Estimates, from a fitted model

# ML-estimated atomic volume [Å^3]; ML-estimated formation enthalpy [eV/atom]
AgI2NbO4 [Pbam], 18.59 -1.37
Hf₂EuKO₆, 13.52 -3.53
Ru₄Cu₃KO₁₂, 10.47 -1.12
K₂TeOCl₅, 27.1 -1.46
Bi₃Cu₅O, 17.93 -0.11
CoH₄C₆I₂Cl₂, 17.74 -0.11
BiCuNa₂, 25.6 -0.25
Gd2Se2W2O13, 13.76 -2.29
Sr2Yb2Mg2Ti2Se11, 24.4 -1.68
Li7CoN4, 9.33 -0.55
K2Pd3O4, 16.46 -1.02
BH₃Mn₇C₃O₁₆, 10.53 -1.82
TeP₂B₇C₂IF₇, 17.51 -1.43
Na₂Ho₄Cl₉O₂, 21.7 -2.80
ZnHfRbF₇, 14.62 -3.48
BeZrLi₆Cl₁₂, 20.4 -2.05
B₆Bi₃Nd₃O₂₀Si, 12.06 -2.68
Al₄Ce₅Br₄, 27.0 -1.25
PtEu, 24.3 -1.02
Ta₃Rb₅O₃F₁₄ [Pmn2₁], 17.54 -3.26
K3Zr4Na1.6Ag0.4F23, 15.41 -3.60
SiZrNb, 17.78 -0.81
GaRbSe₂, 30.2 -1.12
CrCaF₄, 13.38 -3.47